compound & space group & system & functional & remark & acceptor ionization energy (−1/0) [eV] \\
\hline
Zn$_2$SrSe$_3$S & R3m & Sr vacancy & ML-hybrid DFT (HSE06) & further charges may be stable & 0.5 \\
Mg$_2$SeS & P3m1 & As replacing S & ML-hybrid DFT (HSE06) & further charges may be stable & 1.7 \\
PtAgBiS$_3$ & P2$_1$2$_1$2$_1$ & Sn replacing Bi & ML-r2SCAN with HSE06 band edges & further charges may be stable & 0.2 \\
Sc$_2$BaSi$_3$O$_{10}$ & P2$_1$/m & Zr replacing Sc & ML-hybrid DFT (HSE06) & further charges may be stable & 6.2 \\
Rh2O3(II)-type Al$_2$O$_3$ & - & Mg replacing Al & ML-hybrid DFT (HSE06) & further charges may be stable & 0.9 \\
RhCaSr$_3$O$_6$ & R$\bar{3}$c & N replacing O & ML-r2SCAN with HSE06 band edges & further charges may be stable & 1.5 \\
BeGeN2 & Pna21 & interstitial Ge & ML-hybrid DFT (HSE06) & further charges may be stable & 3.8 \\
Au2O3 & Fdd2 & C on O's site & ML-DD-RSH-CAM & further charges may be stable & 2.3 \\